Formula & Symmetry & Method & Hole eff. mass [mₑ] \\
\hline
Ca3P4 & Fdd2 & ML-r²SCAN & 1.6 \\
monoclinic Sr$_3$Ca$_2$Cu$_3$O$_8$ & P2$_1$/c & ML-r²SCAN & 0.8 \\
monoclinic Cu$_5$(SiH$_3$)$_4$(BSi)$_6$ & P2$_1$/c & ML-r²SCAN+rVV10 & 1.2 \\
tetragonal CsBrF$_6$ & P4$_1$2$_1$2 & ML-r²SCAN & 16 \\
tetragonal VInSiO$_6$ & P4/mbm & ML-r²SCAN & 1.6 \\
triclinic NiAl$_3$V$_4$O$_{16}$ & P1 & ML-r²SCAN+U & 7 \\
rhombohedral BaZnF$_4$ & R$\bar{3}$ & ML-r²SCAN & 7 \\
triclinic Si$_9$H$_7$IBr$_2$O & P$\bar{1}$ & ML-r²SCAN+rVV10 & 2.3 \\